formula  space group  method  formation enthalpy [eV per atom]
Zr6Pt5Ga  R3m  ML-DFT (r2SCAN)  -0.99
ScMg14Zr  Pm  ML-DFT (r2SCAN)  0.03
SrCaGa4  Immm  ML-DFT (r2SCAN)  -0.58
CaGaO2Br  C2/m, monoclinic  ML-DFT (r2SCAN)  -2.39